Surrogate-model predictions

According to estimated r2SCAN+rVV10, cubic tantalum(100) covered by cubic niobium monoxide (100) has a work of separation of 4.02 J/m².
According to estimated r2SCAN+rVV10, cubic dititanium carbide (100) covered by cubic neodymium antimonide (100) has a work of separation of 1.82 J/m².
According to estimated r2SCAN+rVV10, cubic strontium fluoride (111) covered by orthorhombic Ba2ZnBi2(110) has a work of separation of 0.25 J/m².
At the estimated r2SCAN+rVV10 level, orthorhombic nickel monoboride (111) covered by tetragonal zirconium trialuminide (001) shows a work of separation of 3.05 J/m².
According to estimated r2SCAN+rVV10, Cd(0001) on Al2SiO5(001) (andalusite structure) (remark: this method failed a lab check: a work of adhesion's change between two substrates) has a work of separation of 0.52 J/m².
According to estimated r2SCAN+rVV10, orthorhombic molybdenum digermanide (101) covered by monoclinic Cu6Sn5(001) has a work of separation of 2.37 J/m².
At the estimated r2SCAN+rVV10 level, P63/mmc C(0001) on I41/amd Mg2NF(001) (remark: this method failed a lab check: work of separation) shows a work of separation of 0.42 J/m².
According to estimated r2SCAN+rVV10, cubic niobium(100) covered by tetragonal tin(101) has a work of separation of 3.27 J/m².
According to estimated r2SCAN+rVV10, cubic magnesium silicide (110) covered by orthorhombic copper diselenide (101) (remark: this method failed a lab check: work of separation) has a work of separation of 1.35 J/m².
At the estimated r2SCAN+rVV10 level, Pm-3m HfIr3(110) on P2/c GdTaO4(001) (remark: this method failed a lab check: work of separation) shows a work of separation of 2.04 J/m².
According to estimated r2SCAN+rVV10, tetragonal titanium trialuminide (112) covered by cubic LuIr2(110) has a work of separation of 4.36 J/m².
At the estimated r2SCAN+rVV10 level, P4/nmm BiOI(001) on I4/mmm Sr3Ti2O7(001) shows a work of separation of 0.31 J/m².
According to estimated r2SCAN+rVV10, P4/nmm Ta2Se(001) on Fm-3m Yb(110) has a work of separation of 1.06 J/m².
At the estimated r2SCAN+rVV10 level, trigonal lanthanum oxide (0001) covered by tetragonal PaAs2(001) (remark: this method failed a lab check: work of separation) shows a work of separation of 1.45 J/m².
At the estimated r2SCAN+rVV10 level, hexagonal molybdenum disulfide (0001) covered by hexagonal SrPd5(0001) (remark: this method failed a lab check: work of separation) shows a work of separation of 1.59 J/m².
According to estimated r2SCAN+rVV10, orthorhombic vanadium monoboride (010) covered by hexagonal molybdenum phosphide (10-10) has a work of separation of 4.26 J/m².